Surrogate-model predictions

polar orthorhombic HfO2, nearest-neighbor pair of a vacant O site and substitutional Lu on the Hf sublattice by ML-predicted HSE06 (remark: shallow levels aren't counted) → E_C − ε(+2/+1) 5.73 eV
quartz (SiO2) (space group P3221), 1NN complex of As occupying one Si site with an interstitial Cu atom by estimated HSE06 (remark: shallow levels aren't counted) → ε(+2/+1) measured down from the conduction band edge 5.53 eV